# Learned estimates of DFT results (not simulated directly)

formula; functional; interfacial energy [J/m2]
HfC on Si(111), with segregated Er; ML-r²SCAN; 0.5
LaH2 on 6H-SiC(000-1); ML-r²SCAN; 1.6
Ti3Au contact to GaN (000-1); ML-r²SCAN; -0.5
TiN on InGaAs2(001); ML-r²SCAN; 1.6
Pt3Zn contact to InAlAs2 (001); ML-r²SCAN; 0.1
RhSb on AlN(0001); ML-r²SCAN; 2.3
TiPt3 contact to CdZnTe2 (001); ML-r²SCAN; 1.0
NiSb2 on In2AsP(110); ML-r²SCAN; 0.8
LaZn4 on InAlP2(001); ML-r²SCAN; -0.4
Mo2B contact to Ga2AsP (110); ML-r²SCAN; 1.5
ZrSi2 contact to InGaAs2 (110); ML-r²SCAN; 0.4
YB12 contact to Si (001); ML-r²SCAN; 1.6
MoNi3 on Si(001), with segregated Cl; ML-r²SCAN; -0.1
Ta5B6 on Si(111), with segregated As; ML-r²SCAN; 1.5
YPd3 contact to InAs (001); ML-r²SCAN; 0.3
Ag3Sn on β-Ga2O3(-201); ML-r²SCAN; 1.1